Estimates, from a fitted model

Columns: ML-estimated Debye temperature Θ_D [kelvin]; ML-estimated heat of formation [eV/atom]; ML-estimated bulk modulus [GPa]; ML-estimated atomic volume [Å³]; ML-estimated thermal conductivity [W/(m K)]
PPd₂Sn₂ = 230, -0.48, 110, 18.7, 19.2
Cr₁.₂₁Te₁.₅Se₀.₅ (P3̄) = 210, -0.45, 45, 23, 1.81
EuAl9Pt2 = 350, -0.60, 100, 18.0, 20.0
BaCs₂GeS₄ (Ama2) = 170, -1.5, 23, 32, 0.77
BaNi2Sb1.94P0.06 = 210, -0.61, 57, 23, 15.8
SnAlCa (Pnma) = 280, -0.49, 48, 26, 5.0
Ca2Re2O7 = 480, -2.4, 170, 12.0, 4.02
Al₂GeW₅ = 360, -0.06, 260, 15.0, 13.4
AuGeSi₃ = 330, 0.02, 100, 18.3, 17.7
Sn₂VS₄ = 230, -0.68, 34, 22, 1.09
SiBi = 170, 0.04, 38, 28, 10.8
Sr₀.₁₃₃₆Ce₀.₀₄₄₆Ga₀.₉₄₉₂Ni₀.₈₇₂₆ = 370, -0.46, 120, 14.8, 20.2
Co₅Lu₃O₁₅Pd₃ = 410, -1.9, 190, 10.5, 3.91
In0.68Sc0.32N = 430, -0.70, 140, 14.2, 13.5
AuCu₄Zr = 310, -0.26, 160, 13.9, 15.0
Pd₂YSi = 280, -1.0, 130, 17.3, 9.4
EuCo₁₃ = 390, -0.02, 150, 12.5, 29.1
V₀.₄₉Yb₀.₅₁ (Im3̄m) = 180, 0.09, 55, 23, 10.5
Bi₂Zn₂Eu = 170, -0.47, 40, 28, 2.30
Si3O5 = 490, -3.0, 42, 14.4, 10.2
YSm₄Si = 200, -0.36, 46, 30, 0.96
PtCdSm = 200, -0.8, 90, 22, 17.4
Ni₃Zr₅ = 240, -0.40, 120, 18.2, 7.0
Zr₀.₀₇Pd₀.₉₃ = 280, -0.20, 190, 15.1, 38.7